Surrogate-model predictions

Task: estimate the ML-predicted r2SCAN+rVV10 result for P4/mmm NbIr(100) on P42/mnm IrO2(100).
Answer: separation work 5.3 J/m2

Q: What does ML-predicted r2SCAN+rVV10 give for Hf3Al3C5 (0001)/SrHg (100)?
A: The separation work is 2.1 J/m2.